Estimated by a model fitted to DFT

Formula  Theory  Remark  Work per unit area to separate the interface into two free surfaces [J m⁻²]
YB2 (11-20)/PtCoO2 (11-20) interface  surrogate r²SCAN+rVV10  -  3.03
ScB2 (0001)/NbAs2 (001) interface  surrogate r²SCAN+rVV10  -  3.83
SmSF (001)/Ag2O3 (010) interface  surrogate r²SCAN+rVV10  -  1.69
Mg (0001)/KCuO2 (110) interface  surrogate r²SCAN+rVV10  this method failed a lab check: work of separation  2.51